Machine-learning estimates, not calculations

Ba$_{2}$ZnBi$_{2}$(010) covered by Ca$_{4}$As$_{2}$O(001); ML-r2SCAN+rVV10; work of separation 0.5 J/m²